Properties predicted by machine learning for known or invented materials (not calculations):

tetragonal WB (tungsten monoboride) (I4_1/amd, #141) by ML-r2SCAN meta-GGA => mean linear thermal expansion at 300 K 5 ppm/K